Estimates, from a fitted model

For each compound: ML-estimated room-temperature resistivity [μΩ cm]; ML-estimated bulk modulus K [GPa]; ML-estimated formation enthalpy [eV/atom]
Sb2Os2O7 403 139 -1.24
Ni3Te4 44.9 67 -0.25
LaIn6 29.4 52 -0.33
Hf2NOs 73 238 -1.08
ZrC6 76 178 0.05
Ce3InC0.934O0.0013N0.0238 160 59 -0.54
CeCdHg (P-62m) 77 61 -0.45
YbCr6Pt6 78 195 -0.39